Rough figures, taken from calculations and perturbed at random

We ran approximate HSE06 on a nearest-neighbor pair of substitutional N on the O sublattice and a N_O substitution in monoclinic HfO2 (space group P21/c) (remark: N_O–N_O(+6) may not be converged) and found that its complex binding energy for total charge +6 is 1.48 eV.